Estimates for ideal, clean interfaces

- P-31m SrSb2O6(10-11) on Cmcm Ta3N5(001): surrogate r2SCAN+rVV10 separation work 2.26 J/m²
- P42/mnm GeO2(110) on Fm-3m AgBr(110): surrogate r2SCAN+rVV10 separation work 0.52 J/m²
- cubic SrHg(100) covered by hexagonal Mg(0001): surrogate r2SCAN+rVV10 separation work 1.5 J/m²
- Co(0001) on HfC(001) (rock salt structure): surrogate r2SCAN+rVV10 (remark: this method has passed no lab check, and failed one on pairs that react) ideal work of separation (W_sep) 3.06 J/m²
- distorted antiperovskite Ca3AsN(110) covered by cubic PrH2(111): surrogate r2SCAN+rVV10 (remark: this method failed a lab check: work of separation) separation work 0.82 J/m²
- D019 Ti3Al(10-10) covered by monoclinic Pt3Si(110): surrogate r2SCAN+rVV10 separation work 5.14 J/m²
- polar orthorhombic ZrO2(110) covered by L12 VRh3(110): surrogate r2SCAN+rVV10 (remark: this method failed a lab check: work of separation) separation work 2.72 J/m²
- Mn5Si3-type Y5Si3(0001) covered by hexagonal MoC(10-10): surrogate r2SCAN+rVV10 separation work 3.18 J/m²
- cubic Rb2Te(111) covered by fluorite-type PtIn2(111): surrogate r2SCAN+rVV10 (remark: this method failed a lab check: work of separation) separation work 0.37 J/m²
- CuAu(101) bonded to C40-type NbSi2(0001): surrogate r2SCAN+rVV10 (remark: this method has passed no lab check, and failed one on pairs that react) ideal work of separation (W_sep) 3.03 J/m²
- rhombohedral KErTe2(10-11) covered by cubic HoTe(100): surrogate r2SCAN+rVV10 (remark: this method failed a lab check: work of separation) separation work 0.45 J/m²
- tetragonal TiAl(110) covered by orthorhombic CrB(111): surrogate r2SCAN+rVV10 separation work 4.07 J/m²
- Fd-3m ZnCr2O4(100) on P-4m2 AlInP2(100) [zincblende (110)]: surrogate r2SCAN+rVV10 separation work 2.09 J/m²
- orthorhombic BaPd(010) covered by hexagonal MgB2(10-11): surrogate r2SCAN+rVV10 separation work 1.23 J/m²
- β-BaCu4S3(021) covered by tetragonal PdHg(111): surrogate r2SCAN+rVV10 (remark: this method failed a lab check: work of separation) separation work 1.53 J/m²
- SiO2(001) (I-42d) covered by tetragonal Cu2WS4(001): surrogate r2SCAN+rVV10 separation work 0.4 J/m²
- NaCl-type InTe(111) covered by cubic Nb3Sn(111): surrogate r2SCAN+rVV10 separation work 2.52 J/m²
- cubic ZnS(100) covered by cubic perovskite KTaO3(100): surrogate r2SCAN+rVV10 separation work 0.92 J/m²
- B1 HoS(100) covered by face-centered cubic Pd(110): surrogate r2SCAN+rVV10 separation work 2.99 J/m²
- Ni(111) on InTaO4(−111) (wolframite structure): surrogate r2SCAN+rVV10 (remark: this method failed a lab check: a work of adhesion's change between two substrates) ideal work of separation (W_sep) 1.53 J/m²
- antifluorite Rh2P(111) covered by B32 LiGa(111): surrogate r2SCAN+rVV10 separation work 1.99 J/m²
- rhombohedral Zr3O(0001) covered by hexagonal close-packed Os(10-11): surrogate r2SCAN+rVV10 separation work 5.91 J/m²
- Pd(111) bonded to rock salt-type HfC(110): surrogate r2SCAN+rVV10 (remark: this method has passed no lab check, and failed one on pairs that react) ideal work of separation (W_sep) 4.65 J/m²
- Pb(111) bonded to sinoite-type Si2N2O(010): surrogate r2SCAN+rVV10 (remark: this method failed its lab check) ideal work of separation (W_sep) 0.82 J/m²